Estimates from a network trained on simulations for materials that may not exist (not first-principles results).

With ML-DFT-r2SCAN, we obtain for rhombohedral BaPd₄In₂Sn [R3̄m] a plasma frequency of 5.00 eV.

With ML-DFT-r2SCAN, we obtain for hexagonal LaRh₆Ge₃Si [P6̄m2] a plasma frequency of 3.18 eV.

With ML-DFT-r2SCAN, we obtain for trigonal La₂Al₃Ni₉ [P321] a plasma frequency of 2.42 eV.

With ML-r2SCAN+rVV10, we obtain for monoclinic CaLa₂HfAs₄ [C2/m] a plasma frequency of 1.28 eV.

Calculations on orthorhombic Sr₂SnSiTe₅ [Cmc2₁] with ML-r2SCAN+rVV10 yield a plasma frequency of 1.17 eV.

With ML-DFT-r2SCAN, we obtain for CaFePdGe2 [I-4m2] a plasma frequency of 2.18 eV.

Calculations on tetragonal La₂MnNiBi [P4/mmm] with ML-r2SCAN+rVV10 yield a plasma frequency of 3.14 eV.

With ML-DFT-r2SCAN, we obtain for TaNb12In3 [Fm-3] a plasma frequency of 2.79 eV.

With ML-DFT-r2SCAN, we obtain for CaTiIr2Ge [I-4m2] a plasma frequency of 3.46 eV.

With ML-DFT-r2SCAN, we obtain for orthorhombic BaLaAg₄ [Pmmm] a plasma frequency of 3.98 eV.

With ML-DFT-r2SCAN, we obtain for tetragonal Sc₁₁CrIn₉Pt₄Au₅ [P4/mmm] a plasma frequency of 3.06 eV.

Calculations on NdFe9Si2 [I41/amd] with ML-DFT-r2SCAN yield a plasma frequency of 2.61 eV.

Calculations on tetragonal BaAgAu₂In [I4̄m2] with ML-DFT-r2SCAN yield a plasma frequency of 4.91 eV.

Calculations on tetragonal Au₃PtIn₁₁ [P4/mmm] with ML-DFT-r2SCAN yield a plasma frequency of 6.59 eV.

With ML-r2SCAN+rVV10, we obtain for Fe3Si6Te19 [Pccm] a plasma frequency of 0.90 eV.

With ML-DFT-r2SCAN, we obtain for tetragonal Mg₂Cu₃Ga [I4/mmm] a plasma frequency of 7.26 eV.

With ML-r2SCAN+rVV10, we obtain for K4MnS4 [P42/nmc] a plasma frequency of 0.52 eV.

With ML-DFT-r2SCAN, we obtain for rhombohedral OsCu₂Si₄ [R3̄m] a plasma frequency of 5.45 eV.

With ML-r2SCAN+rVV10, we obtain for hexagonal ScIn₅S₄ [P6₃/mmc] a plasma frequency of 2.35 eV.

Calculations on orthorhombic Mn₂GaB₂ [Imm2] with ML-DFT-r2SCAN yield a plasma frequency of 2.77 eV.

Calculations on tetragonal Ga₂GeBiRh₄ [I4/mmm] with ML-DFT-r2SCAN yield a plasma frequency of 4.90 eV.

Calculations on Pd2Ni [I4/mmm] with ML-DFT-r2SCAN yield a plasma frequency of 6.71 eV.

Calculations on rhombohedral Ni₄Zn₅Sn₆ [R3m] with ML-DFT-r2SCAN yield a plasma frequency of 6.00 eV.

With ML-DFT-r2SCAN, we obtain for Y3Zn2 [P4/mbm] a plasma frequency of 2.40 eV.

With ML-DFT-r2SCAN, we obtain for orthorhombic MoIr₅Pt₃ [Imm2] a plasma frequency of 5.07 eV.

Calculations on monoclinic MgInGaPdRh₄ [P2₁/m] with ML-DFT-r2SCAN yield a plasma frequency of 4.29 eV.

Calculations on orthorhombic BaNbCuS₃ [Cmcm] with ML-DFT-r2SCAN yield a plasma frequency of 1.05 eV.

Calculations on tetragonal ScSrMgZn [P4mm] with ML-DFT-r2SCAN yield a plasma frequency of 3.65 eV.

With ML-DFT-r2SCAN, we obtain for monoclinic La₇SbRuN₂ [C2/m] a plasma frequency of 1.95 eV.

Calculations on Ti3Ga2N2 [P-3m1] with ML-DFT-r2SCAN yield a plasma frequency of 3.89 eV.

With ML-DFT-r2SCAN, we obtain for tetragonal BaFeCuGa₂ [P4/nmm] a plasma frequency of 2.93 eV.

Calculations on orthorhombic La₂Al₁₆VIr₉ [Immm] with ML-DFT-r2SCAN yield a plasma frequency of 2.75 eV.